Approximate values from a learned model for real and hypothetical materials (not first-principles results).

* Ni (001) bonded to MnP-type NiGe (011): ML-r2SCAN+rVV10 (remark: this method failed a lab check) work of separation 3.33 J/m²
* TiN (001) bonded to rock salt-type BaO (110): ML-r2SCAN+rVV10 (remark: this method failed a lab check) work of separation 1.14 J/m²
* TiN (001) bonded to delafossite-type PtCoO$_{2}$ (01$\bar{1}$2): ML-r2SCAN+rVV10 (remark: this method failed a lab check) work of separation 2.16 J/m²
* Pd(111) on MgSiN2(100) (β-NaFeO2 structure): ML-r2SCAN+rVV10 (remark: this method failed a lab check) work of separation 2.39 J/m²
* In (101) bonded to TaN-terminated ε-Fe2N-type Ta$_{2}$N (10$\bar{1}$1): ML-r2SCAN+rVV10 (remark: this method failed a lab check) work of separation 1.71 J/m²
* Pt (111) bonded to FeB-type ZrSi (210): ML-r2SCAN+rVV10 (remark: this method failed a lab check) work of separation 4.53 J/m²
* Os (0001) bonded to scheelite-type BaWO$_{4}$ (001): ML-r2SCAN+rVV10 (remark: this method failed a lab check) work of separation 0.86 J/m²
* Pt (111) bonded to MnP-type PtSi (111): ML-r2SCAN+rVV10 (remark: this method failed a lab check) work of separation 3.59 J/m²
* Al (001) bonded to X2 oxyorthosilicate-type Y$_{2}$SiO$_{5}$ ($\bar{1}$11): ML-r2SCAN+rVV10 (remark: this method failed a lab check) work of separation 1.05 J/m²
* La(111) on NaCl(110) (rock salt structure): ML-r2SCAN+rVV10 (remark: this method failed a lab check) work of separation 0.62 J/m²
* CuZn (110) bonded to FeB-type ZrSi (111): ML-r2SCAN+rVV10 (remark: this method failed a lab check) work of separation 2.63 J/m²
* Rh (111) bonded to rock salt-type NbN (001): ML-r2SCAN+rVV10 (remark: this method failed a lab check) work of separation 3.51 J/m²
* Pt (111) bonded to tugarinovite-type WO$_{2}$ (100): ML-r2SCAN+rVV10 (remark: this method failed a lab check) work of separation 2.09 J/m²
* NiAl(110) on Mo2N(101) (anti-anatase structure): ML-r2SCAN+rVV10 (remark: this method failed a lab check) work of separation 3.08 J/m²
* Re (0001) bonded to TiO2-terminated cubic perovskite-type BaTiO$_{3}$ (001): ML-r2SCAN+rVV10 (remark: this method failed a lab check) work of separation 2.09 J/m²
* Ir(111) on SnO2-ended BaSnO3(001) (cubic perovskite structure): ML-r2SCAN+rVV10 (remark: this method failed a lab check) work of separation 1.93 J/m²
* Al (111) bonded to ZrO$_{2}$ (111) (baddeleyite type): ML-r2SCAN+rVV10 (remark: this method failed a lab check) work of separation 1.03 J/m²
* Cr(110) on Li-ended LiAlO2(101) (γ-LiAlO2 structure): ML-r2SCAN+rVV10 (remark: this method failed a lab check) work of separation 1.02 J/m²
* Cu$_{3}$Au (111) bonded to MnP-type PtSi (210): ML-r2SCAN+rVV10 (remark: this method failed a lab check) work of separation 2.58 J/m²
* Cu (001) bonded to β-NaFeO2-type MgSiN$_{2}$ (100): ML-r2SCAN+rVV10 (remark: this method failed a lab check) work of separation 1.93 J/m²
* Ce (111) bonded to scheelite-type CaMoO$_{4}$ (001): ML-r2SCAN+rVV10 (remark: this method failed a lab check) work of separation 1.98 J/m²
* TiN (001) bonded to olivine-type BeAl$_{2}$O$_{4}$ (100): ML-r2SCAN+rVV10 (remark: this method failed a lab check) work of separation 1.34 J/m²
* RuAl (110) bonded to δ-MoN-type MoN (0001): ML-r2SCAN+rVV10 (remark: this method failed a lab check) work of separation 3.67 J/m²
* Rh (111) bonded to scheelite-type LiYF$_{4}$ (101): ML-r2SCAN+rVV10 (remark: this method failed a lab check) work of separation 0.54 J/m²